Estimates from a network trained on simulations for materials that may not exist (not calculations)

amorphous Si68Ca32 oxynitride with 43% N
functional: ML-r²SCAN with HSE06's shift
remark: a learned potential made the glass; this method failed a lab check
estimated Tauc gap energy ET: 5.16 eV

amorphous GeTeSe (atomic ratio Ge:Te:Se = 20:70:10)
functional: ML-r²SCAN with HSE06's shift
remark: a learned potential made the glass; this method failed a lab check
estimated Tauc gap energy ET: 0.68 eV

amorphous Zn–P–Te (6 at.% Zn, 8 at.% P and 86 at.% Te)
functional: ML-r²SCAN with HSE06's shift
remark: a learned potential made the glass; this method failed a lab check
estimated Tauc gap energy ET: 0.53 eV

amorphous NbZrOx (Nb:Zr = 52:48)
functional: ML-r²SCAN with HSE06's shift
remark: a learned potential made the glass; this method failed a lab check
estimated Tauc gap energy ET: 4.30 eV

amorphous Si91Zr9 oxynitride with 61% N
functional: ML-r²SCAN with HSE06's shift
remark: a learned potential made the glass; this method failed a lab check
estimated Tauc gap energy ET: 3.78 eV

amorphous Ni69Si31 oxynitride with 50% N
functional: ML-r²SCAN with HSE06's shift
remark: a learned potential made the glass; this method failed a lab check
estimated Tauc gap energy ET: 3.23 eV

amorphous TaZrAlBOx (Ta:Zr:Al:B = 58:19:14:9)
functional: ML-r²SCAN with HSE06's shift
remark: a learned potential made the glass; this method failed a lab check
estimated Tauc gap energy ET: 4.80 eV

amorphous Ge20Si12Se38Te30
functional: ML-r²SCAN with HSE06's shift
remark: a learned potential made the glass; this method failed a lab check
estimated Tauc gap energy ET: 0.99 eV